According to ML-r²SCAN, ZnPd<sub>6</sub>Pt<sub>2</sub> in P6/mmm, #191 has a plasma energy of 4.73 eV. At the ML-r²SCAN level, Ag3LiRhIr2Sn2 in Amm2 shows a plasma energy of 4.02 eV.